Machine-learning estimates

Crystal  Method  Remark  Elastic modulus (E) [GPa]
amorphous La53N47 oxynitride with 13% N  ML-r2SCAN+rVV10  a learned potential made the glass  61
amorphous Zr90Ba10 oxide  ML-r2SCAN+rVV10  a learned potential made the glass  121
amorphous zinc tin aluminum oxide (Sn/(Zn+Sn+Al) = 0.33, Al/(Zn+Sn+Al) = 0.21)  ML-r2SCAN+rVV10  a learned potential made the glass  119
amorphous germanium magnesium titanium oxide (Mg/(Ge+Mg+Ti) = 0.3, Ti/(Ge+Mg+Ti) = 0.2)  ML-r2SCAN+rVV10  a learned potential made the glass  89
amorphous Zn91Co9 oxide  ML-r2SCAN+rVV10  a learned potential made the glass  88
amorphous Hf3Te82Se15  ML-r2SCAN+rVV10  a learned potential made the glass  18.9
a-Te-Al-In (23 at.% Al and 20 at.% In, balance Te)  ML-r2SCAN+rVV10  a learned potential made the glass  30.2
a-B0.7N0.3:H (30 at.% H, density 1.791 g/cm³)  ML-r2SCAN+rVV10  a learned potential made the glass  122